Estimates from a network trained on simulations for possibly hypothetical materials (not first-principles results).

With ML-r²SCAN with HSE06 band edges, we obtain for a lanthanum interstitial in LaTaO4 (C2/c) (remark: further charges may be stable) a (-/0) charge transition level above the VBM of 5.0 eV.
With ML-r²SCAN+rVV10, we obtain for ZnSi5Se3 (P4_2/m) an effective hole mass of 0.6 m_e.
With ML-DFT (r2SCAN), we obtain for the Ta10Ag6Si(10-12) surface (P-31m) an E_surf of 2.1 J m⁻².
Calculations on Zr2Cr3Co (Cm) with ML-DFT (r2SCAN) yield a plasma frequency of 2.2 eV.
With ML-r²SCAN+rVV10, we obtain for Fm-3m NbC(100) on P4/nmm GeMoN(001) (remark: this method failed a lab check) a work of separation W_sep of 1.7 J m⁻².
With ML-r²SCAN+rVV10, we obtain for TeO2-HfO2-Al2O3 glass (40.9 mol% HfO2 and 17 mol% Al2O3, balance TeO2) (remark: a learned potential made the glass) a density of 6.2 g/cm^3.
Calculations on LaSbO4 (P21/c) with ML-hybrid DFT (HSE06) yield a predicted band gap of 4.8 eV.
With ML-r²SCAN+rVV10, we obtain for 1L-SnSe/CoSi2 (111) an unrelaxed interfacial cleavage energy of 0.9 J m⁻².
With ML-r²SCANh, we obtain for BaAgB9O15 (R3c) a total (electronic + ionic) dielectric constant of 5.0.
With ML-r²SCAN+rVV10, we obtain for PbO-doped HfO2 glass (13 mol% PbO) (remark: a learned potential made the glass) a density of 9.3 g/cm^3.
Calculations on MgZn3S4 (I-42m) with ML-r²SCAN+rVV10 yield a conduction-band effective mass of 0.22 m_e.
Calculations on dilute-limit Sr incorporation in fcc Pd with ML-DFT (r2SCAN) yield a solution energy referenced to the solute's elemental chemical potential of -0.6 eV.